Task: estimate the ML-r²SCAN shifted to the HSE06 gap result for Rb₂GeBr₂F₄ (No. 139).
Answer: refractive index n_c at 589 nm 1.68

Task: estimate the ML-r²SCAN+rVV10 shifted to the HSE06 gap result for CuGaP₂S₆ (No. 146).
Answer: refractive index n_c at 589 nm 2.31

Q: What does ML-r²SCAN shifted to the HSE06 gap give for Ca₄P₂S (No. 122)?
A: The refractive index n_c at 589 nm is 2.93.

Q: What does ML-r²SCAN shifted to the HSE06 gap give for Cs₂TiSn₉O₁₈ (No. 63)?
A: The refractive index n_c at 589 nm is 2.04.

Q: What does ML-r²SCAN+rVV10 shifted to the HSE06 gap give for K₂MgGeS₄ (No. 63)?
A: The refractive index n_c at 589 nm is 2.05.

Task: estimate the ML-r²SCAN+U+rVV10 shifted to the HSE06 gap result for In₂V₃Br₈ (No. 12).
Answer: refractive index n_c at 589 nm 2.12

Task: estimate the ML-r²SCAN+rVV10 shifted to the HSE06 gap result for CsLiAg₂Cl₄ (No. 23).
Answer: refractive index n_c at 589 nm 1.80

Task: estimate the ML-r²SCAN+U+rVV10 shifted to the HSE06 gap result for Cs₂AgCrCl₆ (No. 156).
Answer: refractive index n_c at 589 nm 1.92

Q: What does ML-r²SCAN+U shifted to the HSE06 gap give for Ba2HfMoO6 (P4bm)?
A: The refractive index n_c at 589 nm is 2.37.

Q: What does ML-r²SCAN+rVV10 shifted to the HSE06 gap give for PdPt₃S₈ (No. 166)?
A: The refractive index n_c at 589 nm is 3.72.

Q: What does ML-r²SCAN+rVV10 shifted to the HSE06 gap give for Na₁₀O₃I₄ (No. 38)?
A: The refractive index n_c at 589 nm is 1.84.

Q: What does ML-r²SCAN shifted to the HSE06 gap give for AgAsO₃ (No. 160)?
A: The refractive index n_c at 589 nm is 2.20.